Surrogate-model predictions

{"formula": "Cmcm YGe(111) on Pnma NiSi(001)", "xc": "ML-r2SCAN+rVV10", "ideal work of separation [J/m2]": 2.31}
{"formula": "cubic Mo(100)/tetragonal CdSnAs2(100) stack", "xc": "ML-r2SCAN+rVV10", "remark": "this method failed a lab check: work of separation", "ideal work of separation [J/m2]": 2.77}